Machine-learning estimates, not calculations

At the ML-estimated HSE06 level, N on O's site next to N on O's site in polar orthorhombic HfO2 (remark: shallow levels aren't counted) shows a +4/+3 ionization level above the VBM of 1.53 eV. According to ML-HSE06, Ti occupying one Ga site as a nearest neighbour of Fe occupying one Ga site in wurtzite GaN (remark: shallow levels aren't counted) has a transition level above valence band (+1/0) of 2.11 eV.